Estimates, from a fitted model

ML-estimated enthalpy of formation [eV/atom]:
CdNiPbO₄: -1.17
Zr₇Sn₂: -0.46
AlF₂: -3.18
LaBiMo₂O (P4/nmm): -1.14
Ti₀.₂₈Ta₀.₇₂C₀.₉₅ (Fm-3m): -0.85
HoErO₃: -3.91
IrSi₆: -0.16
Na₂PtF₆: -2.27
Fe₂.₂₉₇Cd₀.₁Ni₀.₅₈₈O₄: -1.63
NbH₄BrO₄: -1.52
PdSnF₆: -2.20
Gd₂FeO₂F₄: -3.59
Hf₄Pb: -0.25
YFe₀.₀₂Co₀.₉₈O₂.₉₈₅: -2.64
OsBi2: 0.20
Rb₆MgF₈: -3.10
Ba3BeZn3Se7: -1.50
Rb₂CaO₂: -2.01
Si₂Nb₂O: -1.24
YbMgAl₃Ga₄Os: -0.40
CaCeO₃: -3.56
Tb₂Sb: -1.03
AgBa₃ (P4₂/mnm): -0.12
SrSb: -1.07
Ag₃NO₄: -0.16
K₃HgI₄: -1.33
Cs₅Al₂H₁₁: -0.33
Ho₃Zr₅Ir₃Cu₆: -0.51
ZrAl6Sn6: -0.17
TmP: -1.74
Al₃Ag: -0.05
BaLi₈Tb₂Fe₂O₁₀: -2.47